Estimates, from a fitted model

Columns: ML-estimated formation enthalpy [eV/atom]; ML-estimated thermal expansion coefficient [×10⁻⁶ K⁻¹]; ML-estimated thermal conductivity [W/(m K)]; ML-estimated highest phonon frequency [cm⁻¹]; ML-estimated incompressibility [GPa]
Pr₂Mn = -0.05, 14.0, 2.34, 165, 33.8
HoBrO = -3.29, 16.8, 3.44, 517, 46.6
GaCaAg₂F₇ = -2.61, 18.8, 1.02, 569, 63
TiSrF₆ = -3.83, 10.8, 2.02, 650, 46.1
Mn3Ta2S8 = -1.09, 13.3, 2.20, 385, 48.5
CsO₃ = -0.68, 39.8, 0.85, 1188, 15.9
Lu₆Eu₅C₂O₁₈ = -3.38, 9.8, 2.70, 1007, 120
Hf₂Yb₂O₇ = -3.79, 7.8, 2.67, 751, 187